Estimates, from a fitted model

For each compound: ML-estimated ΔH_f [eV atom⁻¹]; ML-estimated Young's modulus [GPa]; ML-estimated thermal conductivity [W/(m K)]; ML-estimated bulk modulus [gigapascals]; ML-estimated Debye temperature θ_D [K]
BaF12PdSrYb2: -3.75, 76, 1.4, 67, 310
Pr2Se2O7: -2.42, 97, 2.0, 86, 340
Sc2AlN3: -1.93, 340, 9, 196, 800
F16KV3: -2.78, 23.8, 1.3, 13.4, 250
Ti0.98Hf0.02N1.33: -1.56, 375, 5.5, 259, 750
RhBr3: -0.59, 35.1, 2.0, 23.5, 160
Tl(KS)2: -0.96, 26.0, 1.0, 19.7, 170
Ba2OF2: -3.65, 71, 2.0, 60, 260